The (0001) surface of Gd5Fe2B6 (R-3m) was studied in ML-r2SCAN, where its Ead of Cl using r²SCAN equals -2.97 eV.
dipotassium sulfide (P-6) was studied in ML-r2SCAN+rVV10 (remark: without LO-TO splitting), where its top zone-centre optical mode equals 192 cm-1.
the Ru(0001)/1L-PtS2 junction was studied in ML-r2SCAN+rVV10 with HSE06 band edges (remark: this method failed a lab check), where its n-type SBH equals 1.26 eV.
Within ML-r2SCAN, the Na2PtIr2S6 (510) surface (C2/m) is found to have a surface energy per unit area of 0.68 J/m^2.
B20 manganese monogermanide was studied in ML-r2SCAN, where its bulk elastic modulus equals 74 GPa.
amorphous Y-doped Al2O3 (3 cation % Y) was studied in ML-r2SCAN+rVV10 (remark: a learned potential made the glass), where its formation energy equals -3.25 eV/atom.
a-SiLaTaON (28.6 at.% Si, 3.9 at.% La, 3.2 at.% Ta, 50.1 at.% O and 14.1 at.% N) was studied in an ML model of a learned potential, where its mass per unit volume equals 3.44 g cm⁻³.
Cu2ZnB2S6 (C2/c) was studied in ML-HSE06+D3, where its estimated energy gap equals 0.32 eV.